formula	space group	functional	result
monoclinic Ca<sub>2</sub>LaAgAsH<sub>3</sub>O<sub>6</sub>	P2<sub>1</sub>/m	ML-HSE06	high-frequency dielectric constant ε<sub>∞</sub> 3.50
Sc2O2Se	P63/mmc	ML-HSE06	predicted band-gap energy 2.14 eV